Surrogate-model predictions for possibly hypothetical materials (not first-principles results).

[ML-r2SCAN meta-GGA] GaZnN2 in Pna2_1, #33, single Zn ↔ Ga site swap, charge: 0: energy to exchange two nearby atoms = 0.17 eV
[ML-r2SCAN meta-GGA] RbClF2 in R-3m: shear modulus = 8.2 GPa